Estimates, from a fitted model

Columns: ML-estimated elastic constant C11 [GPa]; ML-estimated Debye temperature Θ_D [K]; ML-estimated Vickers hardness [GPa]; ML-estimated thermal conductivity [W m⁻¹ K⁻¹]
CsMg4P3 | 89 341 3.6 2.90
RuAg | 263 310 1.6 44.0
Se9.3Pt3.7 | 128 225 1.9 2.51
Os$_{0.95}$Si$_{0.05}$ | 672 443 8 51
Nd$_{3}$In$_{2}$Ga$_{3}$O$_{12}$ | 233 449 11 4.98
cubic Lu$_{1.57}$Ga$_{6.43}$O$_{12}$ [Ia-3d, cubic] | 254 491 14 6.2
Al$_{0.8}$Pt$_{3.2}$ | 329 266 3.2 20.6
KLiNO$_{4}$ | 44.4 321 0.9 1.43